These calculated values have been blurred a little, so none is exact.

For Sc_Zr-Nb_Zr in monoclinic ZrO2, the approximate HSE06 binding energy (positive if they attract) (between neutral defects) is 3.14 eV.
Estimated electron barrier for monolayer phosphorene on Cr(110) (remark: the sheet didn't stay whole; this method failed a lab check: a barrier's change between two contacts, against spectra) (approximate r2SCAN+rVV10 with HSE06 band edges): about 0.74 eV.
Note on N in place of As at the interface of In0.25Ga0.75As on GaAs(001) (1.56×10¹⁴ per cm²): segregation energy (from the interior of GaAs) with approximate HSE06 is about -0.21 eV.
The approximate r²SCAN lowest energy found relative to the nearest pair (charge 0, 3.64 Å apart) for Na_Mg-F_O in cubic MgO (Fm-3m) is 0.37 eV.
In the case of Ca migration by the interstitial mechanism in SiC (P63mc, 4H, charge +2), the upper bound on the migration barrier (in all three dimensions) from approximate r²SCAN is about 3.0 eV.
As for B_Si-As_Si in Si-I, the binding energy (positive if they attract) (between neutral defects) with approximate HSE06 comes out at 1.4 eV.
In the case of Cu_Zn in wurtzite ZnO (remark: at or just beyond a band edge in HSE06), the transition level below conduction band (0/-1) from approximate HSE06 is -0.37 eV.
Checked the approximate r²SCAN metastable transition level above valence band (+5/+4) for P_N-Mg_Ga in wurtzite GaN (P63mc) (remark: Mg_Ga–P_N(+5) may not be converged; Mg_Ga–P_N can rearrange into a lower defect) and got about 1.0 eV.
For the migration barrier (within the (0 0 1) plane) for Si migration by the interstitial mechanism in SnO (P4/nmm, tetragonal, charge +2) (remark: r2SCAN's barrier changed by +0.76 eV from the smaller supercell to the larger, so it may not be converged in the cell's size; The r2SCAN search in 216 sites also met a path whose top is at only about 1.3 eV), the approximate r²SCAN value is 1.9 eV.
Q: What is the approximate r2SCAN+rVV10 with HSE06 band edges hole barrier from the lower sheet into the upper for monolayer WSSe stacked on monolayer HfS2 (remark: this method failed a lab check: barrier for holes)? A: about -1.9 eV.
What does approximate HSE06 give for the metastable transition level below conduction band (0/-1) of C on B's site next to Mg on B's site in BN (F-43m)? about 0.13 eV.
Going by approximate r²SCAN, the energy relative to the main interface site (in place of Al, in the first atomic layer of AlAs) for the Ge-on-Al or Ge-on-Ga substitutional defect at the interface of AlAs on (001) GaAs (impurity sheet density 1.56×10¹⁴ cm⁻²) should be 0.0 eV.
If approximate HSE06 is used for F on O's site next to In on Sn's site in rutile SnO2 (P42/mnm), the resulting binding energy (positive if they attract) (between neutral defects) is about 3.1 eV.
At the approximate r2SCAN (VASP, relaxed) level, the segregation energy from the bulk for a substitutional phosphorus impurity at the a-Ti0.50(Si,Ge)0.50-on-Si0.5Ge0.5 contact (sample 4, atomic plane 3, Si site 1, first shell of 3 Ge and 1 Si) is -0.34 eV.
We report the approximate HSE06 migration barrier (along [0 0 1]) for arsenic diffusing interstitially in orthorhombic Si2N2O (q = -1) as 0.86 eV.
